Machine-learning estimates (not first-principles results):

When the (013) surface of Ca6La2Al4O15 [P2/c] is calculated with an ML model of the study of adsorption in HSE06 (starting from r²SCAN's structures), the adsorption energy of CO by HSE06 is -0.8 eV.
We ran ML-r²SCAN+rVV10 on Ag₃Ce₂Li₃Se₆ [P-3] and found that its bulk modulus is 48 GPa.
When the (21-30) AgGeHgMnTe₄ surface [P6₃/mmc] is calculated with ML-r2SCAN, the surface energy is 0.2 J/m2.
We ran ML-r²SCAN with HSE06's shift on amorphous Sn38As14Ti48 (remark: a learned potential made the glass; this method failed a lab check) and found that its estimated Tauc gap is 2.0 eV.